Output of a DFT surrogate:

According to ML-HSE06, on the structure from r2SCAN, Cs2PbZnO4 (space group I-4) has an electronic permittivity in HSE06 of 3.71.

According to ML-r²SCAN, Al32SbN31 (space group No. 215) has an electronic permittivity of 4.67.

According to ML-r²SCAN, Cu2Cd3Ge2S8 (space group No. 81) has an electronic permittivity by r2SCAN of 6.90.

According to ML-r²SCAN, YGaS3 (space group I41/amd) has an electronic permittivity by r2SCAN of 5.79.

According to ML-r²SCAN, lithium perrhenate (space group No. 137) has an electronic permittivity of 2.76.

At the ML-r²SCAN level, Ti3Pt4Sb4 (space group No. 121) shows an electronic permittivity of 17.7.

At the ML-r2SCAN and HSE06 level, LaBiSO2 (space group No. 8) shows an electronic permittivity of 6.00.

According to ML-r2SCAN and r2SCAN+rVV10, Na7YAu10S10 (space group P21/c) has an electronic permittivity of 5.74.

At the ML-r²SCAN level, Bi3SbS6 (space group No. 11) shows an electronic permittivity of 11.2.

According to ML-HSE, Ba2Sc3In3As3P3O24 (space group No. 74) has an electronic permittivity of 3.34.

According to ML-r²SCAN, Cs3K2Au5O5 (space group Pm) has an electronic permittivity by r2SCAN of 3.89.

According to ML-r²SCAN, erbium tantalate (space group No. 161) has an electronic permittivity of 4.59.